Estimated by a model fitted to DFT

formula, space group, system, method, remark, result
bixbyite In₂O₃, "Ia3̄, no. 206", Be incorporated on the In sublattice paired with Re incorporated on the In sublattice, surrogate DFT-HSE06, -, "complex binding energy ((Be_In–Re_In)²⁺ formed from Be_In⁻ + Re_In³⁺, positive if bound) 1.46 eV"
3C-SiC, -, Au incorporated on the Si sublattice paired with Ga incorporated on the C sublattice, ML-DFT-HSE06, shallow levels aren't counted, acceptor level (0/-) above E_v 1.32 eV
wurtzite AlN, P63mc, Ga on Al's site next to interstitial Mn, ML-DFT-HSE06, shallow levels aren't counted, double donor level (2+/+) above E_v 2.05 eV
SiO2, P3221, "I migration by the vacancy mechanism, α-quartz, on O's site, paired with a vacancy of O, charge +1", surrogate DFT-r2SCAN, -, migration barrier 4.75 eV
β-Ga₂O₃, -, Mo incorporated on the Ga sublattice paired with Si incorporated on the O sublattice, ML-DFT-HSE06, shallow levels aren't counted, donor level (+/0) below E_c 1.22 eV
WC-type TaN, "P6̄m2, no. 187", diffusion of N-site Sn via N vacancies, estimated DFT-r2SCAN, -, migration barrier 5.51 eV
monoclinic ZrO2, P21/c, W on Zr's site next to interstitial F, ML-estimated DFT-HSE06, shallow levels aren't counted, double donor level (2+/+) above E_v 0.66 eV
ordered zinc-blende Si₀.₅Ge₀.₅, "F4̄3m, no. 216", "Bi hopping between interstitial positions, q=+1", ML-estimated DFT-r2SCAN, -, migration barrier 1.45 eV
InP, F-43m, "C migration by the vacancy mechanism, zinc-blende, on P's site, paired with a vacancy of P, charge -2", ML-estimated DFT-r2SCAN, -, migration barrier 2.08 eV
wurtzite ZnO, P63mc, B on Zn's site next to Ga on O's site, ML-DFT-HSE06, -, "complex binding energy (neutral pair from neutral constituents, positive if bound) 3.23 eV"
zircon-type ZrSiO₄, "I4₁/amd, no. 141", "Ta hopping between interstitial positions, q=+5", surrogate DFT-r2SCAN, -, migration barrier 1.13 eV
α-Al₂O₃, -, Be incorporated on the Al sublattice paired with a H interstitial defect, ML-DFT-HSE06, -, "complex binding energy ((Be_Al–Hᵢ)²⁺ formed from Be_Al⁺ + Hᵢ⁺, positive if bound) 0.38 eV"
m-HfO₂, -, Cd incorporated on the Hf sublattice paired with Y incorporated on the Hf sublattice, ML-DFT-HSE06, shallow levels aren't counted, acceptor level (0/-) below E_c 4.89 eV
cuprite (Cu₂O), -, C incorporated on the O sublattice paired with Ta incorporated on the Cu sublattice, ML-predicted DFT-HSE06, -, "complex binding energy ((C_O–Ta_Cu)⁰ formed from C_O⁻ + Ta_Cu⁺, positive if bound) 2.4 eV"
wurtzite BeO, P63mc, F on O's site next to interstitial Cl, surrogate DFT-HSE06, -, "complex binding energy ((F_O–Clᵢ)²⁺ formed from F_O⁺ + Clᵢ⁺, positive if bound) -0.31 eV"
hexagonal La2O3, P-3m1, C on O's site next to a vacancy of O, ML-DFT-HSE06, -, "complex binding energy ((C_O–V_O)²⁻ formed from C_O²⁻ + V_O⁰, positive if bound) 0.17 eV"
rutile GeO₂, "P4₂/mnm, no. 136", Ti incorporated on the Ge sublattice paired with Ti incorporated on the Ge sublattice, estimated DFT-HSE06, -, "complex binding energy ((Ti_Ge–Ti_Ge)⁰ formed from Ti_Ge⁰ + Ti_Ge⁰, positive if bound) 0.09 eV"
Si, -, substitutional K paired with substitutional N, surrogate DFT-HSE06, -, "complex binding energy (neutral pair from neutral constituents, positive if bound) 2.76 eV"
InGaZnO₄, "P2/m, no. 10", "Sb incorporated on the Zn sublattice paired with a N interstitial defect, an ordered alloy", ML-estimated DFT-HSE06, -, "complex binding energy ((Sb_Zn–Nᵢ)⁺ formed from Sb_Zn⁺ + Nᵢ⁰, positive if bound) 1.09 eV"
h-BN, P63/mmc, N on B's site next to Sr on B's site, surrogate DFT-HSE06, -, "complex binding energy ((N_B–Sr_B)²⁺ formed from N_B⁺ + Sr_B⁺, positive if bound) 1.53 eV"
anatase TiO₂, "I4₁/amd, no. 141", "Pt hopping between interstitial positions, q=+4", surrogate DFT-r2SCAN, -, migration barrier 2.03 eV
CuAu-I ordered InGaAs2, P-4m2, "Sn on In's site next to interstitial F, an ordered alloy", ML-estimated DFT-HSE06, -, "complex binding energy ((Sn_In–Fᵢ)⁰ formed from Sn_In⁺ + Fᵢ⁻, positive if bound) 0.36 eV"
GaN, -, La incorporated on the Ga sublattice paired with a Cr interstitial defect, surrogate DFT-HSE06, -, "complex binding energy ((La_Ga–Crᵢ)⁰ formed from La_Ga⁰ + Crᵢ⁰, positive if bound) 0.35 eV"
ZnSe, -, "Ru hopping between interstitial positions, q=+4", ML-DFT-r2SCAN, -, migration barrier 1.47 eV
ZnTe, -, "diffusion of Zn-site Mo via Zn vacancies, q=0", ML-estimated DFT-HSE06, -, migration barrier 1.67 eV
bixbyite Sc₂O₃, "Ia3̄, no. 206", "Co hopping between interstitial positions, q=+2", estimated DFT-r2SCAN, -, migration barrier 1.35 eV
GaAs, -, "diffusion of As-site C via As vacancies, q=+2", ML-estimated DFT-HSE06, -, migration barrier 2.37 eV
AlAs, -, Ti incorporated on the Al sublattice paired with Zn incorporated on the Al sublattice, ML-DFT-HSE06, -, "complex binding energy (E_F = E_v + E_g/2, positive if bound) 0.37 eV"
HfSiO₄, "I4₁/amd, no. 141", Ga incorporated on the O sublattice paired with N incorporated on the O sublattice, ML-estimated DFT-HSE06, -, "complex binding energy (p-type limit, E_F = E_v, positive if bound) -3.69 eV"